Estimates for ideal, clean interfaces

ML-estimated r2SCAN+rVV10 gives Be(0001) on B-ended ScB2(11−21) (aluminium diboride structure) (remark: this method has passed no lab check, and failed one on pairs that react) a separation work of 3.7 J m-2. ML-estimated r2SCAN+rVV10 gives P63/mmc Be(0001) on I4/mcm Ni2B(101) an ideal work of separation (W_sep) of 4.3 J m-2. ML-estimated r2SCAN+rVV10 predicts that AlInN2(010) [wurtzite (10-10)] on top of orthorhombic BiVO4(010) has an ideal work of separation (W_sep) of 1.1 J m-2. ML-estimated r2SCAN+rVV10 gives Fm-3m YB12(110) on Pm-3m NbRh3(110) an ideal work of separation (W_sep) of 4.9 J m-2. ML-estimated r2SCAN+rVV10 predicts that Im-3m Fe(110) on Pm-3m CoGa(110) has an ideal work of separation (W_sep) of 4.7 J m-2. ML-estimated r2SCAN+rVV10 gives LaMg(110) on top of CoAl2O4(111) (remark: this method failed a lab check: work of separation) an ideal work of separation (W_sep) of 2.3 J m-2. ML-estimated r2SCAN+rVV10 predicts that the YB2(10−11)/Cu3Au(111) interface (remark: this method has passed no lab check, and failed one on pairs that react) has a separation work of 2.8 J m-2. ML-estimated r2SCAN+rVV10 predicts that Fm-3m VN(100) on P6/mmm YbSi2(11-21) has an ideal work of separation (W_sep) of 1.3 J m-2. ML-estimated r2SCAN+rVV10 predicts that the Mo-terminated MoB2(0001)/Os(0001) interface (remark: this method has passed no lab check, and failed one on pairs that react) has a separation work of 5.7 J m-2. ML-estimated r2SCAN+rVV10 predicts that Pm-3m TiRe(110) on Pm-3m SrHg(110) has an ideal work of separation (W_sep) of 2.3 J m-2. ML-estimated r2SCAN+rVV10 predicts that ScGe(010) on top of Na2S5(011) (remark: this method failed a lab check: work of separation) has an ideal work of separation (W_sep) of 1.8 J m-2. ML-estimated r2SCAN+rVV10 predicts that Sn(110) on top of ScN(100) (remark: this method failed a lab check: work of separation) has an ideal work of separation (W_sep) of 0.7 J m-2. ML-estimated r2SCAN+rVV10 gives hexagonal Si3N4(10-10) on top of CaHCl(001) an ideal work of separation (W_sep) of 0.4 J m-2. ML-estimated r2SCAN+rVV10 gives ZrW2(110) on top of Pt(110) an ideal work of separation (W_sep) of 6.9 J m-2. ML-estimated r2SCAN+rVV10 gives ZrN(100) on top of ErSb(100) an ideal work of separation (W_sep) of 1.3 J m-2. ML-estimated r2SCAN+rVV10 gives TiAlN2(001) [rock salt (100)] on top of PrCd(100) an ideal work of separation (W_sep) of 1.7 J m-2. ML-estimated r2SCAN+rVV10 gives Na(111) on top of ZrTe(10-11) an ideal work of separation (W_sep) of 0.8 J m-2. ML-estimated r2SCAN+rVV10 predicts that AlF3(10-14) on top of Th3Sb4(110) has an ideal work of separation (W_sep) of 1.2 J m-2. ML-estimated r2SCAN+rVV10 predicts that CuS(0001) on top of Sb2Te(0001) has an ideal work of separation (W_sep) of 0.7 J m-2. ML-estimated r2SCAN+rVV10 predicts that Hf3AlN(010) on top of NdSe(100) has an ideal work of separation (W_sep) of 2.1 J m-2. ML-estimated r2SCAN+rVV10 gives Ti2AlN(0001) on top of PtAl(111) an ideal work of separation (W_sep) of 4.6 J m-2. ML-estimated r2SCAN+rVV10 predicts that YPd3(110) on top of BiInO3(100) (remark: this method failed a lab check: work of separation) has an ideal work of separation (W_sep) of 2.2 J m-2. ML-estimated r2SCAN+rVV10 gives P63/mmc Ho(0001) on Cmce KO(110) (remark: this method failed a lab check: work of separation) an ideal work of separation (W_sep) of 2.9 J m-2. ML-estimated r2SCAN+rVV10 gives Hf3Al3C5(0001) on top of Bi2MoO6(100) (remark: this method failed a lab check: work of separation) an ideal work of separation (W_sep) of 2.6 J m-2. ML-estimated r2SCAN+rVV10 predicts that P2/c GdTaO4(11-1) on Immm Sr2PdO3(101) has an ideal work of separation (W_sep) of 0.9 J m-2. ML-estimated r2SCAN+rVV10 predicts that Fd-3m ZrW2(110) on P63/mmc Zn(10-10) has an ideal work of separation (W_sep) of 3.5 J m-2. ML-estimated r2SCAN+rVV10 predicts that P6/mmm FeSn(20-21) on P63/mmc Ti(10-11) has an ideal work of separation (W_sep) of 3.5 J m-2. ML-estimated r2SCAN+rVV10 predicts that NbSe2(0001) on top of PdTe2(0001) has an ideal work of separation (W_sep) of 0.4 J m-2. ML-estimated r2SCAN+rVV10 gives Pt3Te4(0001) on top of Pt(110) an ideal work of separation (W_sep) of 2.2 J m-2. ML-estimated r2SCAN+rVV10 predicts that TiRe(110) on top of Ti5Te4(110) has an ideal work of separation (W_sep) of 2.5 J m-2. ML-estimated r2SCAN+rVV10 gives Ni2In3(01-11) on top of Ta4N5(001) an ideal work of separation (W_sep) of 2 J m-2. ML-estimated r2SCAN+rVV10 gives Cu6Sn5(001) on top of Pd3Sn(100) an ideal work of separation (W_sep) of 3.1 J m-2.